Crystal	Symmetry	Theory	net magnetic moment μ [μB/atom]
PdPt6Al8	Immm	ML-r2SCAN	0.000